# Neural-network predictions for real and hypothetical materials (not first-principles results)

ML-r2SCAN gives Sr2MnTiS6 in R-3m a cohesive energy of the solid of 4.49 eV per atom.

ML-r2SCAN gives InSrZn in P4/mmm a cohesive energy of the solid of 2.23 eV per atom.